ML estimates (not simulated directly)

We ran ML-r²SCAN with hybrid band edges on amorphous Tm0.7Sr0.3O1.35 on 4H-SiC (remark: a learned potential made the glass; this method failed a lab check; 4f levels left out) and found that its conduction band offset (insulator relative to the semiconductor) is -0.19 eV. We ran ML-r2SCAN on IrRh6Ti (space group Fm-3m, no. 225) and found that its G-modulus is 167 GPa. We ran ML-r2SCAN on the (021) face of HfO5Y2 (space group Pnma, no. 62) (from the bulk band edges) and found that its ionization potential is 6.50 eV. We ran ML-r2SCAN on Mn2Pt9W (space group P4/mmm, no. 123) and found that its formation energy from the elements is -0.43 eV/atom. When Cl3LiRa (space group Pnma, no. 62) is calculated with ML-r2SCAN, the estimated band gap Eg is 6.03 eV. We ran ML-r²SCAN+rVV10 on a-Y2O3-SiO2-Al2O3 (molar ratio 46.2:48.5:5.3) (remark: a learned potential made the glass) and found that its formation energy E_f is -3.56 eV/atom. When AlIrSe3 (space group R3m, no. 160) (carriers: electrons) is calculated with ML-HSE06 with spin-orbit coupling where it matters, over all directions, the CBM effective mass is 0.62 mₑ. When cubic barium zirconate (100) on top of orthorhombic GeAsSe(001) is calculated with ML-r²SCAN+rVV10 (remark: this method failed a lab check), the W_sep is 0.46 J m⁻². We ran ML-r2SCAN on the (0001) face of BaCs2O6P2 (space group R-3m, no. 166) (from the bulk band edges) and found that its ionization potential is 3.83 eV. When the (101) face of Cu2Se3Si (space group Cmc21, no. 36) is calculated with ML-r2SCAN, the ionization potential is 5.16 eV. We ran ML-r2SCAN on a dilute Cu solute in Ir (space group Fm-3m) and found that its solution energy E_sol (elemental solute reference) is 0.48 eV. We ran ML-r2SCAN on the Mg3Ca–a-Al2O3 interface (remark: a learned potential made the glass; this method failed a lab check) and found that its gate electrode EWF is 3.32 eV. We ran ML-r2SCAN on Al2DyZn2 (space group I4/mmm, no. 139) and found that its resistivity ρ at 300 K is 11.3 micro-ohm cm. When the K impurity in W at T = 600 K is calculated with ML-r2SCAN, the intergranular segregation free energy is -2.72 eV. We ran ML-r²SCAN+rVV10 on monolayer phosphorene on Cu(110) and found that its unrelaxed W_sep is 1.67 J m⁻². We ran ML-r2SCAN on a LaCo5 contact on aluminum nitride (10-10) and found that its interfacial energy γ is 1.86 J m⁻². We ran ML-HSE06 on the (130) face of AgLaN4Zr2 (space group Cmcm, no. 63) (from the bulk band edges) and found that its ionization potential is 3.76 eV. We ran ML-r2SCAN on CdV on amorphous SiO2 (remark: a learned potential made the glass) and found that its rigid work of separation is 0.21 J m⁻². We ran ML-r2SCAN on a neutral S vacancy in C2SSbSc4 (space group P-6m2, no. 187) (S-rich regime) and found that its energy of formation is 4.66 eV. When the (001) face of ordered Al0.5Ga0.5Br2 (space group P2221, no. 17) (from the bulk band edges) is calculated with ML-HSE06, the ionization potential is 7.14 eV. When trigonal MgAl2C2(0001) on top of orthorhombic V2B3(111) is calculated with ML-r²SCAN+rVV10 (remark: this method failed a lab check), the W_sep is 2.40 J m⁻². We ran ML-r²SCAN with HSE06 band edges on a Mg2La contact on AlGaAs2(001) (remark: this method failed a lab check) and found that its n-type Schottky barrier is 0.55 eV. We ran ML-r2SCAN on a neutral In vacancy in InTi4O3 (space group P63/mmc) (In-rich) and found that its energy of formation is 1.98 eV. We ran ML-r²SCAN+rVV10 on KPS2 (space group Cc, no. 9) and found that its bulk modulus is 16.4 GPa.